Estimates from a network trained on simulations for materials that may not exist (not calculations).

With ML-HSE06+SOC, we obtain for Zn0.4375Cd0.5625Se/GaAs0.9375Sb0.0625 on InP(001) (remark: this method failed a lab check) a conduction band offset ΔEc (positive if lower in Zn0.4375Cd0.5625Se) of -0.01 eV.

With ML-HSE06+SOC, we obtain for a MgTe0.8125S0.1875/Hg0.1875Zn0.125Cd0.6875Se heterostructure, coherently strained to (001)-oriented CdTe (remark: this method failed a lab check) a conduction band offset ΔEc (positive if lower in MgS0.1875Te0.8125) of -1.58 eV.

Calculations on a CdSe0.5625S0.4375/MgTe0.25Se0.75 heterostructure, coherently strained to (001)-oriented Al0.75Ga0.25Sb with ML-HSE06+SOC (remark: this method failed a lab check) yield a conduction band offset ΔEc (positive if lower in CdS0.4375Se0.5625) of 1.25 eV.

Calculations on In0.8125Ga0.1875As0.8125Sb0.1875/In0.6875Al0.3125As on MgSe(110) with ML-HSE06+SOC (remark: this method failed a lab check) yield a conduction band offset ΔEc (positive if lower in In0.8125Ga0.1875As0.8125Sb0.1875) of 0.30 eV.

With ML-HSE06+SOC, we obtain for a GaSb/MgTe0.125Se0.875 heterostructure, coherently strained to (001)-oriented Zn0.25Cd0.75Se (remark: this method failed a lab check) a conduction band offset ΔEc (positive if lower in GaSb) of 0.17 eV.

With ML-HSE06+SOC, we obtain for an In0.125Al0.875As0.125P0.875/Al0.75In0.25P heterostructure, coherently strained to (001)-oriented AlAs0.0625P0.9375 (remark: this method failed a lab check) a conduction band offset ΔEc (positive if lower in In0.125Al0.875As0.125P0.875) of 0.04 eV.

Calculations on an In0.8125Ga0.1875As0.875Sb0.125/Ga0.25In0.75As heterostructure, coherently strained to (001)-oriented InAs with ML-HSE06+SOC (remark: this method failed a lab check) yield a conduction band offset ΔEc (positive if lower in In0.8125Ga0.1875As0.875Sb0.125) of -0.01 eV.

With ML-HSE06+SOC, we obtain for a Ga0.8125Al0.1875As/Ge0.875Si0.125 heterostructure, coherently strained to (001)-oriented GaAs (remark: this method failed a lab check) a conduction band offset ΔEc (positive if lower in Al0.1875Ga0.8125As) of -0.08 eV.

Calculations on a Mg0.1875Zn0.8125Te/InSb heterostructure, coherently strained to (110)-oriented InSb with ML-HSE06+SOC (remark: this method failed a lab check) yield a conduction band offset ΔEc (positive if lower in Zn0.8125Mg0.1875Te) of -0.63 eV.

With ML-HSE06+SOC, we obtain for InAs0.25P0.75/Al0.5625Ga0.4375As0.4375Sb0.5625 on In0.375Al0.625As(001) (remark: this method failed a lab check) a conduction band offset ΔEc (positive if lower in InAs0.25P0.75) of 0.82 eV.

With ML-HSE06+SOC, we obtain for an Al0.75Ga0.25As0.5625Sb0.4375/Al0.1875In0.8125As heterostructure, coherently strained to (001)-oriented InP (remark: this method failed a lab check) a conduction band offset ΔEc (positive if lower in Al0.75Ga0.25As0.5625Sb0.4375) of -0.88 eV.

With ML-HSE06+SOC, we obtain for a Mg0.375Cd0.125Zn0.5O/Al0.625In0.375N heterostructure, coherently strained to (10−10)-oriented AlN (remark: this method failed a lab check) a conduction band offset ΔEc (positive if lower in Mg0.375Cd0.125Zn0.5O) of -0.19 eV.

With ML-HSE06+SOC, we obtain for a GaSb/In0.3125Ga0.6875As0.625Sb0.375 heterostructure, coherently strained to (110)-oriented InP (remark: this method failed a lab check) a conduction band offset ΔEc (positive if lower in GaSb) of -0.45 eV.

Calculations on In0.1875Ga0.8125Sb/Al0.125Ga0.875Sb on In0.375Ga0.625Sb(001) with ML-HSE06+SOC (remark: this method failed a lab check) yield a conduction band offset ΔEc (positive if lower in In0.1875Ga0.8125Sb) of 0.15 eV.

Calculations on a Mg0.8125Zn0.1875Se/MgS heterostructure, coherently strained to (001)-oriented InP with ML-HSE06+SOC (remark: this method failed a lab check) yield a conduction band offset ΔEc (positive if lower in Zn0.1875Mg0.8125Se) of 0.31 eV.

With ML-HSE06+SOC, we obtain for a GaAs/Mg0.25Zn0.75Se heterostructure, coherently strained to (110)-oriented Ge (remark: this method failed a lab check) a conduction band offset ΔEc (positive if lower in GaAs) of 0.11 eV.

Calculations on a GaAs/AlP0.6875As0.3125 heterostructure, coherently strained to (001)-oriented GaP with ML-HSE06+SOC (remark: this method failed a lab check) yield a conduction band offset ΔEc (positive if lower in GaAs) of -0.53 eV.

Calculations on a MgTe/CdTe0.875S0.125 heterostructure, coherently strained to (001)-oriented Cd0.5625Mg0.4375Te with ML-HSE06+SOC (remark: this method failed a lab check) yield a conduction band offset ΔEc (positive if lower in MgTe) of -1.21 eV.

Calculations on a Ga0.375In0.625As/Cd0.3125Mg0.6875Se0.625Te0.375 heterostructure, coherently strained to (001)-oriented GaSb with ML-HSE06+SOC (remark: this method failed a lab check) yield a conduction band offset ΔEc (positive if lower in In0.625Ga0.375As) of 1.10 eV.

With ML-HSE06+SOC, we obtain for Ge/Si0.96875Sn0.03125 on In0.375Al0.625As(001) (remark: this method failed a lab check) a conduction band offset ΔEc (positive if lower in Ge) of -0.46 eV.

With ML-HSE06+SOC, we obtain for InAs/Cd0.6875Mg0.3125S0.125Se0.875 on GaP(001) (remark: this method failed a lab check) a conduction band offset ΔEc (positive if lower in InAs) of 0.25 eV.

Calculations on Al0.8125Ga0.1875As0.4375P0.5625/Al0.8125Ga0.1875P on Al0.125Ga0.875P(001) with ML-HSE06+SOC (remark: this method failed a lab check) yield a conduction band offset ΔEc (positive if lower in Al0.8125Ga0.1875As0.4375P0.5625) of -0.03 eV.

Calculations on a GaN/In0.0625Al0.1875Ga0.75N heterostructure, coherently strained to (0001)-oriented AlN with ML-HSE06+SOC (remark: this method failed a lab check) yield a conduction band offset ΔEc (positive if lower in GaN) of -0.01 eV.

Calculations on a Ga0.3125In0.6875As/Mg0.1875Cd0.8125S heterostructure, coherently strained to (001)-oriented Hg0.25Mg0.75Se with ML-HSE06+SOC (remark: this method failed a lab check) yield a conduction band offset ΔEc (positive if lower in In0.6875Ga0.3125As) of 0.41 eV.